Values estimated by a neural network for possibly hypothetical materials (not simulated directly)

## a-Si₀.₆₄Ti₀.₃₆O₁.₅₃N₀.₃₁₃
ML-r²SCAN results
remark: a learned potential made the glass
formation energy: -2.6 eV/atom

## CdZnTeS (R3m)
ML-r²SCAN+rVV10 results
bulk modulus: 56 GPa

## hexagonal SrHgHf (P6₃mc, #186), (112̄0) surface plane
ML-r²SCAN results
surface energy: 0.8 J/m2

## Li2GeN2 (I-42d), P on Ge's site
ML-r²SCAN with HSE06 band edges results
remark: further charges may be stable
transition level above valence band (+1/0): 3.8 eV

## a-NdScO₃/InP interface
ML-r²SCAN with hybrid band edges results
remark: a learned potential made the glass; this method failed a lab check; 4f levels left out
electron barrier: 2.5 eV

## GeO₂ (0001) (quartz type)/Pb (111) interface
ML-r²SCAN+rVV10 with HSE06 band edges results
electron barrier: 0.2 eV

## La4CoPt3 (P2/m)
ML-r²SCAN results
predicted band gap: 0.0 eV

## lithium niobate-structured LiTaO₃ (101̄0)/RuAl (110) interface
ML-r²SCAN+rVV10 with HSE06 band edges results
electron barrier: 1.4 eV